Rough figures, taken from calculations and perturbed at random

With approximate HSE06, we obtain for Al on Zr's site next to Sr on Zr's site in monoclinic ZrO2 [P21/c] (remark: the host may rearrange around Al_Zr–Sr_Zr(-1)) a transition level above valence band (-1/-3) of 1.69 eV.
Calculations on a divacancy (V2) in cubic diamond (C) with approximate HSE06 yield a binding energy (positive if they attract) (v_C(+1) + v_C(+1) → v_C–v_C(+2)) of 3.08 eV.
Calculations on lithium substituting for aluminum adjacent to zinc substituting for aluminum in wurtzite AlN with approximate HSE06 yield a binding energy (positive if they attract) (Li_Al(0) + Zn_Al(-1) → Li_Al–Zn_Al(-1)) of 0.21 eV.
With approximate HSE06, we obtain for Cu on Zn's site next to S on O's site in wurtzite ZnO [P63mc] (remark: Cu_Zn–S_O can rearrange into a lower defect) a binding energy (positive if they attract) (Fermi level at the conduction band's bottom) of 0.08 eV.
Calculations on carbon substituting for oxygen in α-quartz SiO2 with approximate HSE06 yield a transition level above valence band (-1/-2) of 5.33 eV.
With approximate HSE06, we obtain for diffusion of aluminum-site indium via aluminum vacancies in Al2O3 [C2/m] (θ-phase, triply negative) a migration barrier (along [0 1 0]) of 3.09 eV.
With approximate HSE06, we obtain for aluminum substituting for gallium adjacent to oxygen substituting for nitrogen in wurtzite GaN a binding energy (positive if they attract) (Al_Ga(0) + O_N(+1) → Al_Ga–O_N(+1)) of 0.23 eV.
Calculations on Bi on Si's site next to a vacancy of Si in diamond cubic Si [Fd-3m] with approximate HSE06 (remark: the host may rearrange around v_Si(-2)) yield a binding energy (positive if they attract) (Bi_Si(+1) + v_Si(-2) → Bi_Si–v_Si(-1)) of 2.29 eV.
Calculations on beryllium substituting for gallium adjacent to an antimony-site vacancy in GaSb-I with approximate HSE06 (remark: v_Sb can rearrange into a lower defect) yield a binding energy (positive if they attract) (between neutral defects) of 1.12 eV.
Calculations on Al on La's site next to Zr on La's site in hexagonal La2O3 [P-3m1] with approximate HSE06 (remark: the host may rearrange around Al_La–Zr_La(+2)) yield a transition level above valence band (+2/+1) of 0.51 eV.
With approximate r2SCAN, we obtain for platinum diffusing interstitially in InGaAs2 [P-4m2] (ordered zinc-blende, singly positive, unpaired electrons: 1) (remark: The search reached its limit of time before it had tried every likely hop, so a lower path is likelier than usual) a migration barrier (at least along [1 -1 0]) of 0.46 eV.
Calculations on diffusion of oxygen-site fluorine via oxygen vacancies in MgO [Fm-3m] (rock-salt, triply positive) with approximate r2SCAN (remark: The guest and the vacancy have formal charges of one sign, so they may repel, and be kept together only by the definition) yield a migration barrier (in all three dimensions) of 1.6 eV.